Surrogate-model predictions

Crystal, Theory, Remark, Result
P63/mmc Sr(10-10)/F-43m ScAuSn(110) interface, ML-estimated r²SCAN+rVV10, this method failed a lab check: work of separation, work of separation per unit area 2.1 J m⁻²
Pm-3m LaSn3(100)/Pm-3m ZrRu(100) interface, ML-estimated r²SCAN+rVV10, -, work of separation per unit area 4.1 J m⁻²
CuAu(101) on top of La-terminated La2SiO5(010), ML-estimated r²SCAN+rVV10, this method failed a lab check: a work of adhesion's change between two substrates, interface separation energy 0.9 J m⁻²
R-3m RbDyO2(10-14) on Fm-3m ZrO2(110), ML-estimated r²SCAN+rVV10, -, work of separation per unit area 1.8 J m⁻²